Estimates, from a fitted model

# ML-estimated Debye temperature θ_D [K]
SrFe4P12, 650
BaSiIr, 200
La0.96Se2Cu0.4Rh0.04, 240
Im-3 Ru4Cu3SrO12, 490
Ni3Co5, 460
Pm-3m ZrNi3B, 400
Cr6YbGe6, 440
Nd2Si3Pd2O13, 460